Predictions of a model fitted to DFT for real and hypothetical materials (not calculations):

crystal & space group & case & functional & remark & result \\
\hline
Ba2MgSnS5 & Cmc21 & (010) surface & ML-r²SCAN+rVV10 & - & ionization potential 5.66 eV \\
K3Te4Ir5Au2S6 & P-3m1 & - & ML-r2SCAN & - & hole mass 1.04 m_e \\
In0.3125Al0.6875As/Al0.125Ga0.875As interface on a (001) InP substrate & - & - & ML-HSE06 with spin–orbit coupling & this method failed a lab check & electron barrier from the first layer into the second -0.46 eV \\
Cu2Ga2Te3S & C2, no. 5 & - & ML-r²SCAN+rVV10 & without LO-TO splitting & highest zone-center phonon frequency 311 cm⁻¹ \\
K4AgNp3O12 & Im-3m & (110) surface, from the bulk band edges & ML-r2SCAN & - & ionization potential 5.45 eV \\
BaRhPtBi2 & P2_1/m, no. 11 & - & ML-r²SCAN+rVV10 & - & predicted band gap 0.00 eV \\
(001) Ag24CdSn7 surface & Imm2, no. 44 & - & ML-r2SCAN & - & surface energy 0.72 J/m² \\
Y6Ni2Sb & Immm & - & ML-r2SCAN & - & plasma frequency 1.51 eV \\
RbLiRuF6 & P312, no. 149 & - & ML-HSE06 & - & predicted band gap 2.49 eV \\
Zr(0001) bonded to Ta2O5(110) & - & - & ML-r²SCAN+rVV10 with HSE06 band edges & - & electron barrier 0.63 eV \\
amorphous In24Ge46O30 & - & - & ML-r²SCAN+rVV10 & a learned potential made the glass & formation energy -0.67 eV/atom \\
(100) Sr5As2S2 surface & P-4m2, no. 115 & - & ML-RPBE & - & adsorption energy of CO by RPBE -0.51 eV \\
bilayer TaSbSe5 & - & - & ML-r²SCAN+rVV10 & this method failed a lab check & work of separation 0.310 J/m² \\
C2H9ClFeN3O3S & P-1 & - & ML-r²SCAN+rVV10 & - & hole mass 9.4 m_e \\
Lu2ZrO5 & Cmcm, no. 63 & substitutional Nb impurity at the Zr site & ML-HSE06 & further charges may be stable & transition level above valence band (+1/0) 4.05 eV \\
KYGeSe3 & P2_1/m, no. 11 & - & ML-r²SCAN+rVV10 & - & mean electron effective mass 0.41 electron masses \\